BSiBiON glass (18.4 at.% B, 13.3 at.% Si, 7.4 at.% Bi, 51.7 at.% O and 9.1 at.% N) by ML-r2SCAN+rVV10 (remark: a learned potential made the glass) → E_form -2.22 eV atom⁻¹
zinc silicon tin gallium oxide glass (Si/(Zn+Si+Sn+Ga) = 0.28, Sn/(Zn+Si+Sn+Ga) = 0.2, Ga/(Zn+Si+Sn+Ga) = 0.15) by ML-r2SCAN+rVV10 (remark: a learned potential made the glass) → E_form -2.12 eV atom⁻¹
Te-Ge-Ag glass (39 at.% Ge and 7 at.% Ag, balance Te) by ML-r2SCAN+rVV10 (remark: a learned potential made the glass) → E_form 0.06 eV atom⁻¹
boron zinc silicon oxide glass (Zn/(B+Zn+Si) = 0.33, Si/(B+Zn+Si) = 0.29) by ML-r2SCAN+rVV10 (remark: a learned potential made the glass) → E_form -2.42 eV atom⁻¹
Te-Ag glass (9 at.% Ag, balance Te) by ML-r2SCAN+rVV10 (remark: a learned potential made the glass) → E_form 0.11 eV atom⁻¹
amorphous Sb38Ge36Te26 by ML-r2SCAN+rVV10 (remark: a learned potential made the glass) → E_form 0.11 eV atom⁻¹
amorphous Ti41In31Zr28 oxide by ML-r2SCAN+rVV10 (remark: a learned potential made the glass) → E_form -3.04 eV atom⁻¹
SiZrON glass (35 at.% Si, 3.5 at.% Zr, 30.8 at.% O and 30.8 at.% N) by ML-r2SCAN+rVV10 (remark: a learned potential made the glass) → E_form -1.97 eV atom⁻¹
Ag-Se glass (31 at.% Se, balance Ag) by ML-r2SCAN+rVV10 (remark: a learned potential made the glass) → E_form -0.04 eV atom⁻¹
gallium tellurium titanium lead oxide glass (Te/(Ga+Te+Ti+Pb) = 0.29, Ti/(Ga+Te+Ti+Pb) = 0.21, Pb/(Ga+Te+Ti+Pb) = 0.19) by ML-r2SCAN+rVV10 (remark: a learned potential made the glass) → E_form -1.92 eV atom⁻¹
silicon titanium tungsten oxide glass (Ti/(Si+Ti+W) = 0.32, W/(Si+Ti+W) = 0.31) by ML-r2SCAN+rVV10 (remark: a learned potential made the glass) → E_form -2.75 eV atom⁻¹
AlSiZrON glass (20.8 at.% Al, 18.8 at.% Si, 2.1 at.% Zr, 29.2 at.% O and 29.2 at.% N) by ML-r2SCAN+rVV10 (remark: a learned potential made the glass) → E_form -2.12 eV atom⁻¹
Te-As-S glass (15 at.% As and 3 at.% S, balance Te) by ML-r2SCAN+rVV10 (remark: a learned potential made the glass) → E_form 0.13 eV atom⁻¹
gallium zinc aluminum indium oxide glass (Zn/(Ga+Zn+Al+In) = 0.42, Al/(Ga+Zn+Al+In) = 0.08, In/(Ga+Zn+Al+In) = 0.07) by ML-r2SCAN+rVV10 (remark: a learned potential made the glass) → E_form -1.93 eV atom⁻¹
bismuth tantalum titanium germanium oxide glass (Ta/(Bi+Ta+Ti+Ge) = 0.31, Ti/(Bi+Ta+Ti+Ge) = 0.12, Ge/(Bi+Ta+Ti+Ge) = 0.11) by ML-r2SCAN+rVV10 (remark: a learned potential made the glass) → E_form -2.27 eV atom⁻¹
silicon sodium lanthanum oxide glass (Na/(Si+Na+La) = 0.23, La/(Si+Na+La) = 0.14) by ML-r2SCAN+rVV10 (remark: a learned potential made the glass) → E_form -3.01 eV atom⁻¹
glassy Al-Hf-C (12 at.% Hf and 9 at.% C, balance Al) by ML-r2SCAN meta-GGA (remark: a learned potential made the glass) → E_form -0.03 eV atom⁻¹
glassy Al-P-Co (21 at.% P and 10 at.% Co, balance Al) by ML-r2SCAN meta-GGA (remark: a learned potential made the glass) → E_form -0.19 eV atom⁻¹
glassy Ba-Ta-Si (30 at.% Ta and 7 at.% Si, balance Ba) by ML-r2SCAN meta-GGA (remark: a learned potential made the glass) → E_form 0.06 eV atom⁻¹
amorphous As59Ge12Te29 by ML-r2SCAN+rVV10 (remark: a learned potential made the glass) → E_form 0.11 eV atom⁻¹
amorphous Nb76H22Cu2 at 1.881 g/cm³ by ML-r2SCAN+rVV10 (remark: a learned potential made the glass) → E_form 0.08 eV atom⁻¹
silicon aluminum zinc oxide glass (Al/(Si+Al+Zn) = 0.21, Zn/(Si+Al+Zn) = 0.21) by ML-r2SCAN+rVV10 (remark: a learned potential made the glass) → E_form -2.78 eV atom⁻¹
amorphous Al30Li29Se21Zn20 oxide by ML-r2SCAN+rVV10 (remark: a learned potential made the glass) → E_form -2.24 eV atom⁻¹
SiSnON glass (30.8 at.% Si, 9.7 at.% Sn, 16 at.% O and 43.4 at.% N) by ML-r2SCAN+rVV10 (remark: a learned potential made the glass) → E_form -1.31 eV atom⁻¹
SiCaON glass (32.3 at.% Si, 5.7 at.% Ca, 45.2 at.% O and 16.7 at.% N) by ML-r2SCAN+rVV10 (remark: a learned potential made the glass) → E_form -2.46 eV atom⁻¹
H-W-N glass (33 at.% W and 26 at.% N, balance H, 2.353 g/cm3) by ML-r2SCAN+rVV10 (remark: a learned potential made the glass) → E_form -0.10 eV atom⁻¹
glassy Co-Fe-Hf (21 at.% Fe and 8 at.% Hf, balance Co) by ML-r2SCAN meta-GGA (remark: a learned potential made the glass) → E_form 0.02 eV atom⁻¹
amorphous Si95Al5 oxynitride with 40% N by ML-r2SCAN+rVV10 (remark: a learned potential made the glass) → E_form -2.10 eV atom⁻¹
SiSrON glass (34.1 at.% Si, 4.7 at.% Sr, 38 at.% O and 23.3 at.% N) by ML-r2SCAN+rVV10 (remark: a learned potential made the glass) → E_form -2.22 eV atom⁻¹
hafnium tantalum aluminum oxide glass (Ta/(Hf+Ta+Al) = 0.2, Al/(Hf+Ta+Al) = 0.14) by ML-r2SCAN+rVV10 (remark: a learned potential made the glass) → E_form -3.52 eV atom⁻¹
aluminum silicon titanium oxide glass (Al0.79Si0.15Ti0.06O1.605) by ML-r2SCAN+rVV10 (remark: a learned potential made the glass) → E_form -3.18 eV atom⁻¹
amorphous P80La20 oxide by ML-r2SCAN+rVV10 (remark: a learned potential made the glass) → E_form -2.63 eV atom⁻¹